Estimates, from a fitted model

Columns: ML-estimated melting point [K]; ML-estimated bulk modulus K [GPa]; ML-estimated formation enthalpy [eV/atom]; ML-estimated mean atomic volume [Å³/atom]; ML-estimated thermal conductivity [W/m·K]
BaS6As2 935 24.3 -0.65 26 1.4
TlAgP2S4 788 24.2 -0.30 23 0.8
Ga2Nb 1576 130 -0.32 16.4 16
NiBa (No. 194) 1009 30.6 -0.05 28 3.9
V5Al3 1734 144 -0.24 14.4 12
SeF6 154 6.9 -1.62 14.8 1.5
Zr6GeRu2 1912 131 -0.60 19.6 10
CdK2Ge3Se2N4 1151 60 -0.47 19.0 2.5
Ca3.45Ho0.55Bi3 1628 41.3 -1.00 32 1.0
Pb0.35Ge0.65O (No. 225) 1041 53 -1.36 16.3 2.1
Ag2Se3Au4 889 53 -0.08 21 0.39
MnEu2O4 (No. 62) 1942 139 -3.01 13.8 3.6
Co3Se4S3 1202 93 -0.46 16.1 5.8
Sr2MgNd2O6 2118 116 -3.39 14.5 2.1
NdCs3F6 1178 27.8 -3.49 24 0.9
In2S5 968 27.4 -0.51 23 1.4
InLi2 865 30.2 -0.26 18.8 40
Zr11Os4 (Fm-3m) 1914 136 -0.35 20 11
HSeCN (Pnma) 364 9.7 0.27 16.3 2.8
CsSeNO 553 14.6 -0.69 26 0.76
BiScCl6 688 14.9 -1.67 29 0.79
AlErK3Br9 765 12.8 -1.93 33 0.42
AlAs2I9 418 8.9 -0.36 42 0.47
AgSbTe6H0.32S15.68O6F30 405 12.7 -1.43 18.6 0.8